# Output of a DFT surrogate for known or invented materials

Task: estimate the ML-DFT (r2SCAN) result for Hf1 O8 Sn2 Zr1 (space group C2, No. 5).
Answer: max. shear d coefficient 2.01 pC/N

Q: What does ML-r2SCAN+rVV10 and r2SCAN give for Cd1 Mg2 Te3 (space group P3m1, No. 156)?
A: The max. shear d coefficient is 8.6 pC/N.